# Surrogate-model predictions

ML-r2SCAN gives BaAgAu2 [R-3m] a ρ(300 K) of 18 micro-ohm cm.

ML-r²SCAN+rVV10 with HSE06 band edges gives Ca3SiO(001) (Pnma) deposited on RbSmO2(10-14) (R-3m) (remark: 4f levels left out) a barrier height for holes going from the film to the substrate of 4.3 eV.

ML-r2SCAN predicts that Th2Ir2Nb3Ga [Cm] has a plasma frequency of 3.1 eV.

ML-r2SCAN predicts that Mn3Nb3Ni9Ru3Sn4 [P3m1] has a predicted E_gap of 0.0 eV.

ML-r2SCAN gives potassium permanganate [P-4m2] (absolute temperature 300 K) an isotopically pure κ_ph of 0.8 W/(m·K).

an ML model of a learned potential gives amorphous silicon scandium magnesium oxynitride (Sc/(Si+Sc+Mg) = 0.29, Mg/(Si+Sc+Mg) = 0.2, N/(N+O) = 0.2) a mass per unit volume of 3.0 g/cm3.

ML-r²SCAN+rVV10 gives amorphous silicon potassium oxynitride (K/(Si+K) = 0.33, N/(N+O) = 0.38) (remark: a learned potential made the glass) a ΔE_f of -2.1 eV atom⁻¹.

ML-r2SCAN predicts that a (001) slab of NOSnTi [P4/mmm] has a WF of 4.2 eV.

ML-r2SCAN predicts that a-SiO2/a-HfO2 (oxide layer: 75% Ho + 25% Ac) (remark: a learned potential made the glass; this method failed a lab check; the HfO2 is largely crystalline) has a V_t shift of -0.41 V.

ML-r2SCAN gives GaIr3Sc2 [Pmmm] a plasma frequency of 2.9 eV.

ML-r²SCAN+rVV10 gives P42/mnm IrO2(100) on F-43m ZnS(110), fit 3 (remark: this method failed a lab check) a work per unit area to separate the interface into two free surfaces of 1.2 J m⁻².

ML-r2SCAN predicts that a (211) slab of Cs4O17Sr3Zr6 [P4/mbm] (from the bulk band edges) has an ionization potential of 4.7 eV.

ML-r²SCAN+rVV10 with HSE06 band edges gives the Pd4Se(100) (P-421c)/Ge4As2Te7(0001) (R-3m) interface (remark: this method failed a lab check) an n-type Schottky barrier height of 0.2 eV.

ML-HSE06 gives Ga7GeAs3S4 [R3m] an electronic contribution to the dielectric constant of 8.

ML-r²SCAN+U gives CoKO7P2 [P21] a conduction-band effective mass of 13 m₀.

ML-r²SCAN+rVV10 predicts that Ba3Br2O4Te [Amm2] has a m_h* of 4 m₀.

ML-r²SCAN+rVV10 predicts that Li(110) on Li3PO4(010) (remark: this method failed a lab check) has a reversible work per unit area to separate the interface into two free surfaces of 0.5 J m⁻².

ML-HSE06 predicts that N on the Se site in sodium selenide [Fm-3m] (remark: further charges may be stable) has an acceptor ionization energy (0/−1) of 2.5 eV.

ML-r2SCAN predicts that Co4GeNi [C2/m] has a plasma frequency of 5.3 eV.

ML-r²SCAN+U gives Sr2LaWO6 [C2/m] (at 300 K) an isotopically pure κ_ph of 2.3 W/(m·K).

ML-r2SCAN gives amorphous Ge0.81Sr0.19O1.81 (remark: a learned potential made the glass) a predicted bandgap with tail states of 3.5 eV.

ML-r²SCAN, from the Fermi surface gives S16Si8ThZr7 [P63/mmc] an average Drude plasma frequency of 2.0 eV.

ML-HSE06 gives Ba2O8Ru3 [C2/m] a predicted E_gap of 1.8 eV.

ML-r²SCAN+U predicts that a neutral Sc monovacancy in MgMnO4Sc [P43] (at the Sc-rich extreme) has a defect formation energy of 10.4 eV.